# Properties predicted by machine learning for possibly hypothetical materials (not calculations)

Within ML-r2SCAN, amorphous Al2O3 covered by Tl3Ni (remark: a learned potential made the glass; this method failed a lab check) is found to have an EWF of 3.8 eV. Within ML-r2SCAN, Nb3Ta on amorphous HfO2 (remark: a learned potential made the glass; this method failed a lab check) is found to have an EWF of 3.7 eV. Within ML-r2SCAN, amorphous Al2O3 covered by BaBi (remark: a learned potential made the glass; this method failed a lab check) is found to have an EWF of 3.4 eV. crystalline Ti3TaC4 on amorphous HfO2 was studied in ML-r2SCAN (remark: a learned potential made the glass; this method failed a lab check), where its EWF equals 4.4 eV. amorphous Al2O3 covered by crystalline NiC was studied in ML-r2SCAN (remark: a learned potential made the glass; this method failed a lab check), where its EWF equals 4.4 eV. amorphous ZrO2 covered by largely disordered Zr3Rh was studied in ML-r2SCAN (remark: a learned potential made the glass; this method failed a lab check), where its EWF equals 3.6 eV. Within ML-r2SCAN, amorphous ZrO2 covered by Tl3Ir (remark: a learned potential made the glass; this method failed a lab check) is found to have an EWF of 3.9 eV. Within ML-r2SCAN, amorphous ZrO2 covered by crystalline Al3Sn (remark: a learned potential made the glass; this method failed a lab check) is found to have an EWF of 3.6 eV. Within ML-r2SCAN, amorphous ZrO2 covered by La3Ir (remark: a learned potential made the glass; this method failed a lab check) is found to have an EWF of 3.6 eV. amorphous HfO2 covered by Lu3Si, with 7 O/nm² at the interface was studied in ML-r2SCAN (remark: a learned potential made the glass; this method failed a lab check), where its EWF equals 3.3 eV. Within ML-r2SCAN, amorphous ZrO2 covered by Ti3Tl, with 2 O/nm² at the interface (remark: a learned potential made the glass; this method failed a lab check) is found to have an EWF of 3.7 eV. Within ML-r2SCAN, amorphous SiO2 covered by Ru3Cr (remark: a learned potential made the glass; this method failed a lab check) is found to have an EWF of 4.3 eV. Within ML-r2SCAN, amorphous HfO2 covered by N3Sn (remark: a learned potential made the glass; this method failed a lab check) is found to have an EWF of 4.1 eV. Within ML-r2SCAN, Ni3Si on amorphous HfO2 with 2 O/nm² between them (remark: a learned potential made the glass; this method failed a lab check) is found to have an EWF of 4.6 eV. Within ML-r2SCAN, CuNi on amorphous SiO2 (remark: a learned potential made the glass; this method failed a lab check) is found to have an EWF of 4.2 eV. Within ML-r2SCAN, Os3Pb on amorphous HfO2 (remark: a learned potential made the glass; this method failed a lab check) is found to have an EWF of 4.4 eV.